Estimated by a model fitted to DFT

Crystal & Space group & System & Functional & Remark & Result \\
\hline
GaSb & No. 216 & Hf–vacancy pair moving on the Ga sublattice, zinc-blende, net charge 0 & surrogate HSE06 & - & migration barrier 1.91 eV \\
baddeleyite (ZrO$_2$) & - & pair made of Ti incorporated on the Zr sublattice and the Mn interstitial & ML-HSE06 & shallow levels aren't counted & donor level (+1/0) above E$_v$ 3.38 eV \\
4H-SiC & - & pair made of I incorporated on the C sublattice and Sc incorporated on the Si sublattice & estimated HSE06 & shallow levels aren't counted & donor level (+1/0) below E$_c$ 0.67 eV \\
m-HfO$_2$ & - & pair made of Ba incorporated on the Hf sublattice and Sr incorporated on the Hf sublattice & ML-estimated HSE06 & shallow levels aren't counted & transition level (0/−2) below E$_c$ 4.14 eV \\
beta-Si$_3$N$_4$ & - & pair made of the Li interstitial and the O interstitial & ML-HSE06 & - & E$_b$ for Li$_\text{i}^{+1}$ + O$_\text{i}^{0}$ ⇌ (Li$_\text{i}$–O$_\text{i}$)$^{+1}$ (isolated defects minus complex) 0.58 eV \\
cubic Sc$_2$O$_3$ & - & pair made of the H interstitial and the K interstitial & ML-estimated HSE06 & - & E$_b$ for neutral pair from neutral constituents (isolated defects minus complex) 3.94 eV \\
α-Al$_2$O$_3$ & - & pair made of Ca incorporated on the Al sublattice and Ga incorporated on the O sublattice & ML-HSE06 & - & E$_b$ for Ca$_\text{Al}^{-1}$ + Ga$_\text{O}^{+1}$ ⇌ (Ca$_\text{Al}$–Ga$_\text{O}$)$^{0}$ (isolated defects minus complex) 1.32 eV \\
MgO & No. 225 & P diffusing interstitially, rock-salt, singly positive & estimated r²SCAN & - & migration barrier 1.31 eV \\
wurtzite AlN & - & pair made of P incorporated on the Al sublattice and the Cl interstitial & ML-predicted HSE06 & shallow levels aren't counted & double donor level (+2/+1) above E$_v$ 1.87 eV \\
diamond cubic Si & Fd-3m & O on Si's site next to interstitial C & ML-HSE06 & shallow levels aren't counted & donor level (+1/0) above E$_v$ 0.26 eV \\
h-BN & No. 194 & pair made of In incorporated on the B sublattice and P incorporated on the N sublattice & ML-predicted HSE06 & - & E$_b$ for Fermi level in the middle of the gap (isolated defects minus complex) 0.45 eV \\
BAs & No. 216 & Mn–vacancy pair moving on the B sublattice, zinc-blende, triply negative & ML-predicted HSE06 & - & migration barrier 3.78 eV \\
alpha-quartz SiO$_2$ & - & pair made of a vacant O site and the H interstitial & ML-HSE06 & - & E$_b$ for Va$_\text{O}^{+2}$ + H$_\text{i}^{+1}$ ⇌ (Va$_\text{O}$–H$_\text{i}$)$^{+3}$ (isolated defects minus complex) -1.32 eV \\
zircon-type HfSiO$_4$ & - & pair made of Ag incorporated on the Si sublattice and Ti incorporated on the Si sublattice & surrogate HSE06 & shallow levels aren't counted & acceptor level (0/−1) above E$_v$ 1.32 eV \\
TiO2 & I41/amd & Sb migration by the interstitial mechanism, anatase, charge -1 & estimated HSE06 & - & migration barrier 0.99 eV \\
zinc-blende GaP & F-43m & N on P's site next to interstitial Cu & ML-estimated HSE06 & - & E$_b$ for N$_\text{P}^{0}$ + Cu$_\text{i}^{+1}$ ⇌ (N$_\text{P}$–Cu$_\text{i}$)$^{+1}$ (isolated defects minus complex) 0.22 eV \\
Cu$_2$O & No. 224 & pair made of Be incorporated on the Cu sublattice and the Ni interstitial & estimated HSE06 & - & E$_b$ for Fermi level in the middle of the gap (isolated defects minus complex) 0.43 eV \\
zinc-blende GaAs & - & pair made of Be incorporated on the Ga sublattice and Te incorporated on the As sublattice & ML-estimated HSE06 & - & E$_b$ for neutral pair from neutral constituents (isolated defects minus complex) 1.83 eV \\
hexagonal GaN & - & pair made of Ta incorporated on the Ga sublattice and the Li interstitial & ML-HSE06 & - & E$_b$ for Ta$_\text{Ga}^{0}$ + Li$_\text{i}^{+1}$ ⇌ (Ta$_\text{Ga}$–Li$_\text{i}$)$^{+1}$ (isolated defects minus complex) 0.28 eV \\
beta-Ga2O3 & C2/m & Mo on Ga's site next to Si on O's site & ML-HSE06 & - & E$_b$ for neutral pair from neutral constituents (isolated defects minus complex) 1.16 eV \\
tetragonal SrTiO$_3$ & - & pair made of Zr incorporated on the Sr sublattice and interstitial Ti & ML-estimated HSE06 & shallow levels aren't counted & transition level (+6/+4) below E$_c$ 0.58 eV \\
A-type La$_2$O$_3$ & - & pair made of Al incorporated on the La sublattice and C incorporated on the O sublattice & ML-HSE06 & shallow levels aren't counted & double acceptor level (−1/−2) above E$_v$ 3.65 eV \\
alpha-SnO & - & pair made of Y incorporated on the Sn sublattice and the Cl interstitial & ML-estimated HSE06 & shallow levels aren't counted & transition level (+2/0) above E$_v$ 0.18 eV \\
HfZrO$_4$ & No. 7 & pair made of an O-on-Hf antisite and Ta incorporated on the Zr sublattice, atomically ordered alloy & ML-HSE06 & shallow levels aren't counted & double donor level (+2/+1) above E$_v$ 1.24 eV \\